Machine-learning estimates, not calculations

Q: What does ML-predicted r2SCAN+rVV10 give for TiW(100) (Fd-3m) [bcc (100)] on top of LaRh₂(111) (Fd-3m)?
A: The work of separation (WoS) is 3.43 J m⁻².